crystal	symmetry	functional	remark	result
V(110) contact to ML Sb2Te3	-	ML-r²SCAN+rVV10 with HSE06 band edges	this method failed a lab check	n-type Schottky barrier -0.2 eV
LaAu2GaSc	P4/nmm	ML-HSE	-	estimated bandgap 0.0 eV